Machine-learning estimates for known or invented materials:

[ML-r²SCAN] YPt3 on AlGaN2(10-10): interface energy E_int = 1.1 J/m²